Crystal, Theory, Remark, Electron barrier [eV]
interface between a-Ga0.8Hf0.2O1.6 and InAs, ML-r2SCAN with hybrid band edges, a learned potential made the glass; this method failed a lab check, 1.78